- B2Ni3Zn in P63/mmc: ML-r²SCAN bulk modulus B 220 GPa
- TaNb7 in P4/mmm, (201) surface: ML-r²SCAN E<sub>vac</sub> − E<sub>F</sub> 3.96 eV
- Ga<sub>2</sub>S<sub>2</sub>Se<sub>2</sub>Zn in Pnn2, No. 34: ML-r2SCAN+rVV10 rigidity modulus 29.2 GPa
- B-doped Al at 850 K: ML-r²SCAN GB segregation free energy -0.76 eV